WPt2Au (P4/mmm) was studied in ML-DFT-r2SCAN, where its reflectance (450 nm) equals 57 %.
Within ML-DFT-r2SCAN, Ce3ZrTlPd2O2 (Cmm2) is found to have a reflectance (450 nm) of 42 %.
Na4Cu7Ge6 (Im-3m) was studied in ML-DFT-r2SCAN, where its reflectance (450 nm) equals 55 %.
La9CoIr2PdPt3 (Cmcm) was studied in ML-DFT-r2SCAN, where its reflectance (450 nm) equals 41 %.
Ca4Ti6Re2AsN (P-3m1) was studied in ML-DFT-r2SCAN, where its reflectance (450 nm) equals 45 %.
Within ML-r2SCAN+rVV10, Ba2SrPt4Co3 (P-4m2) is found to have a reflectance (450 nm) of 44 %.
Sc3CuN2 (P63/mmc) was studied in ML-DFT-r2SCAN, where its reflectance (450 nm) equals 32 %.
Within ML-DFT-r2SCAN, Ag2Ti3Sn (Cmcm) is found to have a reflectance (450 nm) of 49 %.
Within ML-DFT-r2SCAN, AlTa3Co2 (Fmm2) is found to have a reflectance (450 nm) of 54 %.
Ca3LaIr (C2/m) was studied in ML-DFT-r2SCAN, where its reflectance (450 nm) equals 42 %.
Cr4C3P (P63/mmc) was studied in ML-DFT-r2SCAN, where its reflectance (450 nm) equals 52 %.
Within ML-DFT-r2SCAN, AlCoC3 (Cmcm) is found to have a reflectance (450 nm) of 39 %.